Estimates for ideal, clean interfaces

formula; functional; remark; work of separation [J/m2]
Os(0001) on TaSi2(11−21) (C40 structure); ML-predicted r²SCAN+rVV10; this method has passed no lab check, and failed one on pairs that react; 5.09
P4/mbm Nb3Si2(110) on P213 RuSi(110); ML-predicted r²SCAN+rVV10; this method failed a lab check: work of separation; 4.8
BaAg5 (0001) (P6/mmm)/Cu2ZnSiS4 (110) (Pmn2_1) interface; ML-predicted r²SCAN+rVV10; this method failed a lab check: work of separation; 0.93
LaGa2 (0001) (P6/mmm)/YGa2 (10-11) (P6/mmm) interface; ML-predicted r²SCAN+rVV10; -; 2.19